GaSb/InAs1−xPx (x = 0.375) heterojunction, pseudomorphic on InP(001)
functional: ML-HSE06 + spin-orbit coupling
remark: this method failed a lab check
electron barrier from the first layer into the second: -0.85 eV

GaSb/In0.8125Al0.1875As0.75Sb0.25 heterojunction, pseudomorphic on GaAs(001)
functional: ML-HSE06 + spin-orbit coupling
remark: this method failed a lab check
electron barrier from the first layer into the second: -0.47 eV

InxAl1−xP (x = 0.0625)/AlN heterojunction, pseudomorphic on InP(001)
functional: ML-HSE06 + spin-orbit coupling
remark: this method failed a lab check
electron barrier from the first layer into the second: 1.05 eV

ZnxCd1−xSe (x = 0.25)/Cd0.75Mg0.25Se0.9375Te0.0625 heterojunction, pseudomorphic on Zn0.25Cd0.75Se(001)
functional: ML-HSE06 + spin-orbit coupling
remark: this method failed a lab check
electron barrier from the first layer into the second: 0.16 eV

GaN/In0.0625Al0.9375N on Al0.0625Ga0.9375N(0001)
functional: ML-HSE06 + spin-orbit coupling
remark: this method failed a lab check
electron barrier from the first layer into the second: 0.98 eV

GaAs/Al0.125Ga0.875As0.5P0.5 heterojunction, pseudomorphic on GaAs(001)
functional: ML-HSE06 + spin-orbit coupling
remark: this method failed a lab check
electron barrier from the first layer into the second: 0.26 eV

Si1−xGex (x = 0.03125)/Al0.5625Ga0.4375As0.8125Sb0.1875 heterojunction, pseudomorphic on Si0.72Ge0.28(001)
functional: ML-HSE06 + spin-orbit coupling
remark: this method failed a lab check
electron barrier from the first layer into the second: 0.46 eV

InxGa1−xN (x = 0.3125)/AlN heterojunction, pseudomorphic on AlN(0001)
functional: ML-HSE06 + spin-orbit coupling
remark: this method failed a lab check
electron barrier from the first layer into the second: 1.72 eV

AlAs1−xSbx (x = 0.25)/In0.1875Al0.8125As0.625Sb0.375 heterojunction, pseudomorphic on In0.6875Ga0.3125P(001)
functional: ML-HSE06 + spin-orbit coupling
remark: this method failed a lab check
electron barrier from the first layer into the second: 0.09 eV

InxGa1−xAs (x = 0.5)/InxAl1−xAs (x = 0.125) heterojunction, pseudomorphic on InP(001)
functional: ML-HSE06 + spin-orbit coupling
remark: this method failed a lab check
electron barrier from the first layer into the second: 0.69 eV

ZnSe1−xTex (x = 0.5)/Al0.5Ga0.5As0.875P0.125 heterojunction, pseudomorphic on AlAs(001)
functional: ML-HSE06 + spin-orbit coupling
remark: this method failed a lab check
electron barrier from the first layer into the second: -0.04 eV

ZnxCd1−xSe (x = 0.25)/InxAl1−xSb (x = 0.0625) heterojunction, pseudomorphic on ZnTe(001)
functional: ML-HSE06 + spin-orbit coupling
remark: this method failed a lab check
electron barrier from the first layer into the second: 1.14 eV

AlSb/AlAs1−xPx (x = 0.0625) heterojunction, pseudomorphic on InP(001)
functional: ML-HSE06 + spin-orbit coupling
remark: this method failed a lab check
electron barrier from the first layer into the second: -0.29 eV

InAs1−xPx (x = 0.375)/InxAl1−xAs (x = 0.875) heterojunction, pseudomorphic on InP(001)
functional: ML-HSE06 + spin-orbit coupling
remark: this method failed a lab check
electron barrier from the first layer into the second: 0.00 eV

GaAs/InAs1−xPx (x = 0.75) heterojunction, pseudomorphic on GaAs(001)
functional: ML-HSE06 + spin-orbit coupling
remark: this method failed a lab check
electron barrier from the first layer into the second: -0.25 eV

CdSe/Hg0.625Cd0.375Se on ZnTe(001)
functional: ML-HSE06 + spin-orbit coupling
remark: this method failed a lab check
electron barrier from the first layer into the second: -0.75 eV

In0.625Al0.1875Ga0.1875P/GaAs1−xPx (x = 0.125) heterojunction, pseudomorphic on AlAs0.8125P0.1875(001)
functional: ML-HSE06 + spin-orbit coupling
remark: this method failed a lab check
electron barrier from the first layer into the second: -0.10 eV

ZnSe/In0.1875Al0.8125As0.5P0.5 heterojunction, pseudomorphic on GaAs(110)
functional: ML-HSE06 + spin-orbit coupling
remark: this method failed a lab check
electron barrier from the first layer into the second: 0.09 eV

InxAl1−xP (x = 0.6875)/InxAl1−xAs (x = 0.125) heterojunction, pseudomorphic on InP(110)
functional: ML-HSE06 + spin-orbit coupling
remark: this method failed a lab check
electron barrier from the first layer into the second: 0.24 eV

Ge1−xSnx (x = 0.125)/GaAs heterojunction, pseudomorphic on In0.75Al0.25P(001)
functional: ML-HSE06 + spin-orbit coupling
remark: this method failed a lab check
electron barrier from the first layer into the second: 0.14 eV

In0.3125Ga0.6875As/GaAs0.8125Sb0.1875 on GaAs(001)
functional: ML-HSE06 + spin-orbit coupling
remark: this method failed a lab check
electron barrier from the first layer into the second: 0.29 eV

AlP/AlxGa1−xAs (x = 0.6875) heterojunction, pseudomorphic on GaAs(110)
functional: ML-HSE06 + spin-orbit coupling
remark: this method failed a lab check
electron barrier from the first layer into the second: 0.47 eV

InAs0.375P0.625/Zn0.25Cd0.75Se on GaSb(001)
functional: ML-HSE06 + spin-orbit coupling
remark: this method failed a lab check
electron barrier from the first layer into the second: 0.13 eV

Al0.9375Ga0.0625Sb/AlAs0.25Sb0.75 on InAs(001)
functional: ML-HSE06 + spin-orbit coupling
remark: this method failed a lab check
electron barrier from the first layer into the second: -0.13 eV

AlAs1−xPx (x = 0.0625)/InxGa1−xAs (x = 0.0625) heterojunction, pseudomorphic on GaAs(110)
functional: ML-HSE06 + spin-orbit coupling
remark: this method failed a lab check
electron barrier from the first layer into the second: -0.14 eV

MgS/Si0.5Ge0.5 on Ge(001)
functional: ML-HSE06 + spin-orbit coupling
remark: this method failed a lab check
electron barrier from the first layer into the second: -0.59 eV

AlAs1−xPx (x = 0.25)/Zn0.4375Cd0.1875Mg0.375S heterojunction, pseudomorphic on GaAs(001)
functional: ML-HSE06 + spin-orbit coupling
remark: this method failed a lab check
electron barrier from the first layer into the second: -0.04 eV

InxGa1−xAs (x = 0.375)/MgS1−xTex (x = 0.0625) heterojunction, pseudomorphic on GaAs(001)
functional: ML-HSE06 + spin-orbit coupling
remark: this method failed a lab check
electron barrier from the first layer into the second: 0.88 eV

GaAs0.875Sb0.125/In0.0625Al0.5625Ga0.375As0.375Sb0.625 on GaAs(110)
functional: ML-HSE06 + spin-orbit coupling
remark: this method failed a lab check
electron barrier from the first layer into the second: 0.06 eV

In0.25Ga0.75As0.6875Sb0.3125/In0.25Al0.75As on AlP0.75Sb0.25(110)
functional: ML-HSE06 + spin-orbit coupling
remark: this method failed a lab check
electron barrier from the first layer into the second: 0.18 eV

AlAs1−xPx (x = 0.6875)/AlxGa1−xSb (x = 0.375) heterojunction, pseudomorphic on InAs(001)
functional: ML-HSE06 + spin-orbit coupling
remark: this method failed a lab check
electron barrier from the first layer into the second: 0.80 eV

In0.25Ga0.75As0.5625Sb0.4375/Al0.375Ga0.625As0.375Sb0.625 heterojunction, pseudomorphic on GaAs0.25Sb0.75(001)
functional: ML-HSE06 + spin-orbit coupling
remark: this method failed a lab check
electron barrier from the first layer into the second: 0.56 eV